Estimates, from a fitted model

ML-estimated elastic constant C44 [gigapascals]
potassium hexabromopalladate(IV) (Fm-3m, #225) 9
aluminum gallium nitride Al0.1Ga0.9N 100
Hf0.95Sc0.05V2 intermetallic 26
Yb0.41Pd0.59La2 intermetallic 15
Ag0.96Ni0.04 intermetallic 44
magnesium germanide Mg0.98Ge0.02 18
TaTi0.9W0.1V intermetallic 46
sodium cadmium fluoride NaCdF3 18
Ba3TiMn2P6O22 36
silver sodium palladium chloride Ag0.2Na1.8PdCl4 10
DySnPt11 intermetallic 73
HfAl8Fe4 intermetallic 69
LuNi2B2O 80
Pr0.97La0.03 intermetallic 14
Nd2Nb intermetallic 16
Mn2.43Fe0.188Mg0.282Ca0.12Al1.98Si3O12 100
terbium titanium sulfide Tb2Ti2S7 44
Nb0.66Mo0.34 intermetallic 41
Fe2SeO2 36
CsTlClBr 4.8
Ni2.736Al0.88Ta0.08Rh0.304 intermetallic 120
Ca5Sn3 intermetallic (I4/mcm, #140) 26
europium copper telluride EuCu3Te4 20
YbV3 intermetallic 28
YAl5Co 77
strontium rubidium rhenium oxide Sr2RbReO6 33
lead magnesium niobium oxide PbMg0.38Nb0.62O3 69
CeV 18
cesium hafnium fluoride CsHfF5 12
scandium aluminum nitride Sc0.7Al0.3N 160
MnGaCu2 intermetallic 90
Mg0.99Fe0.01O2H2 22